These calculated values have been blurred a little, so none is exact.

Going by approximate r²SCAN, the solute-vacancy binding energy (positive if they attract) for rhodium-vacancy-assisted migration of rhodium-site cobalt in rhodium metal should be about -0.08 eV.
Going by approximate HSE06, the binding energy (positive if they attract) (Fermi level at the host's own trapped hole's level) for a complex of a fluorine interstitial defect and an indium vacancy defect (Fᵢ–Vac(In)) in bixbyite indium(III) oxide (remark: v_In–F_i(0) can rearrange into a lower defect; the host may rearrange around v_In–F_i(0); v_In–F_i can rearrange into a lower defect; v_In(+2) can rearrange into a lower defect; the host may rearrange around v_In(+2); F_i(+1) can rearrange into a lower defect; F_i can rearrange into a lower defect) should be about -0.2 eV.
Note that the approximate r²SCAN activation energy of diffusion for Co migration by the vacancy mechanism in W (Im-3m, bcc, on W's site, paired with a vacancy of W) is 5.50 eV.
The approximate r²SCAN result for the transition level above valence band (0/-2) of a complex of a hydrogen interstitial defect and a carbon-on-nitrogen substitution (Hᵢ–C(N)) in β-silicon nitride is about 4.65 eV.
Checked the approximate r²SCAN top of the highest hop in which the guest moves for molybdenum-vacancy-assisted migration of molybdenum-site gallium in molybdenum and got about 0.8 eV.
[approximate HSE06+SOC] The electron barrier from the first layer into the second for an In₀.₈₇₅Al₀.₁₂₅P/In₀.₈₇₅Ga₀.₁₂₅As₀.₃₁₂₅P₀.₆₈₇₅ heterostructure on InP(110) is -0.27 eV.
Approximate HSE06+SOC predicts the hole barrier from the first layer into the second for an In₀.₃₇₅Ga₀.₆₂₅As₀.₅₆₂₅Sb₀.₄₃₇₅/Al₀.₈₁₂₅Ga₀.₁₈₇₅As₀.₆₈₇₅Sb₀.₃₁₂₅ heterostructure on InP(001) to be 0.53 eV.
The value we adopt for the approximate HSE06 binding energy (positive if they attract) (Fermi level at the conduction band's bottom) of a complex of a nitrogen-on-oxygen substitution and a carbon-on-oxygen substitution (N(O)–C(O)) in bixbyite indium(III) oxide (No. 206) is about 2.94 eV.
Using approximate HSE06, we find that the binding energy (positive if they attract) (Fermi level at the valence band's top) for a complex of a silicon-on-gallium substitution and a beryllium-on-gallium substitution (Si(Ga)–Be(Ga)) in gallium(III) arsenide is -0.2 eV.
The approximate r²SCAN value of the solute-vacancy binding energy (positive if they attract) for Ti migration by the vacancy mechanism in Ag (Fm-3m, fcc, on Ag's site, paired with a vacancy of Ag) is about -0.02 eV.
Estimated top of the highest hop in which the guest moves for oxygen-vacancy-assisted migration of oxygen-site fluorine in monoclinic hafnia (charge state +1) (approximate r²SCAN): 2.45 eV.
For reference, the approximate r2SCAN with hybrid band edges hole barrier for a-Sr₀.₉Si₀.₁O₁.₁/4H-SiC (remark: a learned potential made the glass) is about 1.78 eV.
The table lists the approximate HSE06 migration barrier (within the (0 0 1) plane) for Mn migration by the interstitial mechanism in WSe2 (P63/mmc, bulk 2H, charge +2, unpaired electrons: 5) as 0.8 eV.
Using approximate r2SCAN+rVV10 with HSE06 band edges, we find that the valence offset (film less substrate) for the SrBi₂O₄(100)/ZnGa₂O₄(110) heterojunction is 2.30 eV.
With approximate HSE06, the transition level below conduction band (-2/-3) for a complex of a molybdenum vacancy defect and a rhenium-on-molybdenum substitution (Vac(Mo)–Re(Mo)) in 2H-molybdenum disulphide (No. 194) (remark: Re_Mo–v_Mo(-3) may not be converged; at or just beyond a band edge in HSE06) is 0.10 eV.
According to approximate HSE06, the binding energy (positive if they attract) (between neutral defects) for a complex of a sodium interstitial defect and an aluminum-on-silicon substitution (Naᵢ–Al(Si)) in quartz (silicon dioxide) (No. 154) equals 7.55 eV.
System: Crᵢ diffusion in β-silicon nitride (charge state +1, unpaired electrons: 5); functional: approximate HSE06; migration barrier (along [0 0 1]): about 0.5 eV.
The approximate r²SCAN value of the segregation energy at the deepest site for Ge dissolved in Co (hcp) at 550 K is 0.0 eV.
